Crystal & Space group & System & Method & Remark & Result \\
\hline
KNb0.5Sb0.5O3/KTa0.5Nb0.5O3 on NaTa0.5Sb0.5O3(001) & - & - & an ML model of a dielectric-dependent hybrid with spin–orbit coupling & this method failed a lab check & barrier height for holes going from the first layer to the second layer -0.37 eV \\
CsBaI$_{2}$Cl & #25 & - & ML-r2SCAN meta-GGA & - & shear modulus 5.1 GPa \\
Cmcm CaTi2O4(001) on P63/mmc YSF(0001) & - & - & ML-r2SCAN+rVV10 & this method failed a lab check & interfacial work of separation 1.48 J m-2 \\
MgFe4Al & F-43m & - & ML-r2SCAN meta-GGA & - & bulk elastic modulus 112 GPa \\
ZrTi$_{2}$Ni$_{4}$Sb$_{4}$ & #121 & (110) slab & ML-r2SCAN meta-GGA & - & ionization energy 4.43 eV \\
CsBi$_{2}$ & #191 & - & ML-PBEsol with spin–orbit coupling & - & room-temperature resistivity 55 micro-ohm cm \\
Y4PtAl & Pnma & - & ML-HSE06 hybrid DFT & - & predicted E$_{g}$ 0.00 eV \\
LaGeS$_{3}$ & #14 & - & ML-r2SCANh & - & optical permittivity ε$_{opt}$ 5.98 \\